Machine-learning estimates, not calculations

formula, method, remark, W_sep [J m⁻²]
BaMg2As2(10-11) on a tetragonal BaTiO3(100) substrate, ML-r2SCAN+rVV10, -, 0.98
interface between Fe(110) and B-terminated YB2(0001), ML-r2SCAN+rVV10, "this method has passed no lab check, and failed one on pairs that react", 5.71
TiN(100) on a Cu2CdSnTe4(101) substrate, ML-r2SCAN+rVV10, this method failed a lab check: work of separation, 1.03
LaRh2(100) on a Bi2Te3(0001) substrate, ML-r2SCAN+rVV10, this method failed a lab check: work of separation, 2.13
P213 CoSi(100) on P63/mmc Zn(0001), ML-r2SCAN+rVV10, -, 2.23
P63/mmc Zr(10-11) on R-3m Sr3V2O8(0001), ML-r2SCAN+rVV10, this method failed a lab check: work of separation, 1.37
P-6m2 WC(10-10) on P6/mmm YSi2(11-20), ML-r2SCAN+rVV10, -, 2.65
Pm-3m LaZn(110) on F-43m CdSe(110), ML-r2SCAN+rVV10, this method failed a lab check: work of separation, 1.52
KMgF3(110) on a Mg3Sb2(0001) substrate, ML-r2SCAN+rVV10, -, 0.81
I41md NbP(101) on R-3m PtCoO2(01-12), ML-r2SCAN+rVV10, -, 2.93
Cmce Ga(001) on I41/amd Mo2N(100), ML-r2SCAN+rVV10, -, 2.53
Ni2Si(101) on an InTaO4(010) substrate, ML-r2SCAN+rVV10, this method failed a lab check: work of separation, 1.74
TaS2(0001) on an YNi2(111) substrate, ML-r2SCAN+rVV10, -, 2.78
Hf3AlN(010) on a CuInSe2(101) substrate, ML-r2SCAN+rVV10, this method failed a lab check: work of separation, 3.07
Hf(0001) on a K2PtS2(011) substrate, ML-r2SCAN+rVV10, this method failed a lab check: work of separation, 1.28
Ca4As2O(001) on a CuGaO2(01-12) substrate, ML-r2SCAN+rVV10, -, 0.98
R-3m Ti8C5(01-12) on I41/amd Mo2N(001), ML-r2SCAN+rVV10, -, 4.98
Hf3Al3C5(0001) on a Ta2Ni(211) substrate, ML-r2SCAN+rVV10, -, 3.6
BaZrO3(110) on a Li2S(110) substrate, ML-r2SCAN+rVV10, -, 1.23
Fm-3m HgF2(110) on I-42d CuGaSe2(110), ML-r2SCAN+rVV10, -, 1.46
Pb(001) on V2C(111) (ζ-Fe2N structure), ML-r2SCAN+rVV10, "this method has passed no lab check, and failed one on pairs that react", 1.97
Pa(110) on a ZnO(0001)A substrate, ML-r2SCAN+rVV10, this method failed a lab check: work of separation, 4.12
Ca2Si(001) on a Sr2SnS4(010) substrate, ML-r2SCAN+rVV10, -, 1.48
Pm-3m MgAu(110) on Pm-3m Ca3BiN(110), ML-r2SCAN+rVV10, this method failed a lab check: work of separation, 0.81
YIr2(100) on a TaN(10-11) [P-62m] substrate, ML-r2SCAN+rVV10, -, 3.48
Pm-3m TiRu(110) on Pmmn Cu3Al(001), ML-r2SCAN+rVV10, -, 3.76
HfN(100) on an InGaSb2(100) [zincblende (110)] substrate, ML-r2SCAN+rVV10, this method failed a lab check: work of separation, 1.19
P63/mmc PtSn(10-10) on C2/m Pt3Si(10-1), ML-r2SCAN+rVV10, -, 2.64
Im-3m Li(110) on P-6m2 ZrTe(10-10), ML-r2SCAN+rVV10, -, 1.37
interface between CuAu(101) and B-terminated AlB2(0001), ML-r2SCAN+rVV10, "this method has passed no lab check, and failed one on pairs that react", 2.35
LaCuO3(11-20) on a CoPt(001) substrate, ML-r2SCAN+rVV10, -, 3.29
Pm-3m LaPd3(100) on Cmcm ZrSi(010), ML-r2SCAN+rVV10, -, 3.74